Surrogate-model predictions

Task: estimate the ML-estimated r²SCAN+rVV10 result for the RuO2 (101) [P4_2/mnm]/NbAs2 (20-1) [C2/m] interface.
Answer: W_sep 1.87 J/m²

Q: What does ML-estimated r²SCAN+rVV10 give for I4/mcm Ni2B(110) on I-42m Cu2ZnGeS4(001) (remark: this method failed a lab check: work of separation)?
A: The W_sep is 2.05 J/m².